The ML-estimated thermal conductivity κ of SnEuS<sub>2</sub> is of order 1.1 W/(m K).